We used a machine-learned model to estimate what the named method would give for every value below; these are not calculations or measurements. Some random noise has been added.

Result for the N interstitial at the boundary between Si(001) and a film of amorphous SiO2 (remark: an idealized interface; a learned potential made the glass), estimated r2SCAN level, best-site segregation energy: -1.74 eV.
System: Hf3Si2 on Si(001) with one Au atom in an interstitial position at the interface (remark: an idealized interface); functional: estimated r2SCAN; energy of segregation (dopant at the optimal interface site minus dopant in the semiconductor): -2.1 eV.
What does estimated r2SCAN give for the segregation energy (dopant energy at the best interface site minus that inside the semiconductor) of Te substituting for Si located at the Si(111)/TiB2 boundary (remark: an idealized interface)? -2.1 eV.
For a system consisting of a substitutional As atom at the junction of Co (hcp) and Si(001) (remark: an idealized interface), the estimated r2SCAN interface segregation energy (referenced to the dopant inside the semiconductor, negative if the best interface site attracts it) is -0.8 eV.
Result for the In_Si substitutional defect where GdSi2 meets Si(110) (remark: an idealized interface), estimated r2SCAN level, segregation energy (dopant energy at the best interface site minus that inside the semiconductor): -1.1 eV.
For a system consisting of the amorphous ScTaO4/Si(001) heterointerface hosting Mo at an interstitial site (remark: an idealized interface; a learned potential made the glass), the estimated r2SCAN minimum segregation energy (interface minus semiconductor interior, at the most favourable site) is 0.1 eV.
The estimated r2SCAN functional places the minimum segregation energy (interface minus semiconductor interior, at the most favourable site) for an interface between Zr3Si2 (U3Si2 type) and Ge(110) containing an extra Au atom between lattice sites (remark: an idealized interface) at about -2.1 eV.
Result for the Sb_Si substitutional defect located at the SiGe(001)/Al boundary (remark: an idealized interface), estimated r2SCAN level, interfacial segregation energy (energy at the preferred interface site, taking the semiconductor interior as zero): about -0.7 eV.
The estimated r2SCAN minimum segregation energy (interface minus semiconductor interior, at the most favourable site) for an extra Pd atom between lattice sites at an interface site in the Lu3Si5/Ge(110) stack (remark: an idealized interface) is -2.0 eV.
Going by estimated r2SCAN, the bulk-to-interface transfer energy (dopant energy at the best interface site minus that in the semiconductor) for one Te atom in place of a host Ge atom sitting between the NiGe film and the Ge(111) surface (remark: an idealized interface) should be -2.3 eV.
Using estimated r2SCAN, we find that the segregation energy per atom (most stable interface position minus a position inside the semiconductor) for the P-on-Ge substitution at the plane of contact between Cu and Ge(001) (remark: an idealized interface) is -1.2 eV.
Our estimated r2SCAN estimate of the best-site segregation energy (interface minus semiconductor interior) for one Zn atom in an interstitial position placed at the IrSn (relaxed from COD 1522618)-on-Si(001) interface (remark: an idealized interface) is about -1.8 eV.
If you need the solute segregation energy (energy with the dopant at its preferred interface site less that with it in the semiconductor) for a single O interstitial at the buried interface of Pt2Ge (Fe2P type)-covered Ge(001) (remark: an idealized interface), estimated r2SCAN gives -0.4 eV.
The entry for Te occupying one Si site at the buried interface of PtSn2-covered Si(001) (remark: an idealized interface) records the estimated r2SCAN segregation energy as -1.6 eV.
